Every entry in this file is a machine-learned estimate of what the listed functional would return, not a calculated or measured result. Some random noise has been added.

In estimated hybrid DFT (HSE06), the binding energy (positive if they attract) (between neutral defects) associated with a Hf-for-Ge substitution adjacent to an Al-for-Si substitution in zinc-blende Si₀.₅Ge₀.₅ (ordered mixed crystal) is -0.1 eV.
For the association energy (positive = bound) for neutral pair from neutral constituents of the Ba_Ge-Mo_Ge associate in α-Ge, estimated hybrid DFT (HSE06) yields about 1.8 eV.
Property: binding energy (positive if they attract) (between neutral defects); system: Pt incorporated on the Ge sublattice neighboring Pd in an interstitial position (Pt_Ge–Pd_i) in zinc-blende Si0.5Ge0.5 (F-43m, atomically ordered alloy); estimated hybrid DFT (HSE06) value: 1.2 eV.
With the estimated hybrid DFT (HSE06) functional, the pair binding energy (> 0 is attractive) for neutral defects for a strontium–bromine defect pair (Sr_Si–Br_Si) in zinc-blende Si₀.₅Ge₀.₅ (F4̄3m, no. 216, modeled as an ordered alloy) works out to 1.6 eV.
For a single hydrogen interstitial trapped by a dopant-vacancy complex of composition Al3V in diamond-cubic Ge (Fd-3m, no. 227) (remark: all defects neutral), the estimated hybrid DFT (HSE06) interstitial-to-cluster binding energy is 2.2 eV.
The entry for vanadium on Ge's site next to interstitial Cr in zinc-blende SiGe (F-43m, an ordered alloy) records the estimated hybrid DFT (HSE06) binding energy of the complex for neutral defects (energy released on pairing) as about 1.6 eV.
With exchange and correlation described by estimated hybrid DFT (HSE06), the binding energy Eb (positive = bound) for neutral pair from neutral constituents for a vacancy of Ge next to interstitial Sc in zinc-blende SiGe (F-43m, an ordered alloy) is 2.7 eV.
When the Cr$_{i}$–Zn$_{Ge}$ complex in α-Ge is treated with estimated hybrid DFT (HSE06), the E$_{bind}$ (positive if bound) for neutral pair from neutral constituents is 1.7 eV.
Note on the vacancy-centred SeZn3V cluster in diamond cubic silicon: total binding energy (energy released on assembling the neutral cluster from isolated neutral defects) with estimated hybrid DFT (HSE06) is 8.0 eV.
In estimated hybrid DFT (HSE06), the sequential binding energy (energy with which the preformed neutral cluster holds one further neutral interstitial) associated with a single manganese interstitial held at the Bi4V complex in germanium (Ge) is about 0.84 eV.
Within estimated hybrid DFT (HSE06), the total association energy (energy released when the vacancy and all dopants come together, all species neutral) for the vacancy-centred P3AsV cluster in Ge (germanium) comes to 6.13 eV.
If estimated hybrid DFT (HSE06) is used for a complex of substitutional Hf on the Si site and substitutional S on the Ge site in zinc-blende Si0.5Ge0.5 (F-43m, #216, an ordered alloy), the resulting Eb (isolated defects minus complex) for neutral pair from neutral constituents is 1.89 eV.
